Estimates for ideal, clean interfaces

crystal & method & work of separation [J/m²] \\
\hline
P4132 Mo3Al2C(100)/I4/mmm HfH2(112) stack & ML-predicted r2SCAN+rVV10 & 3.35 \\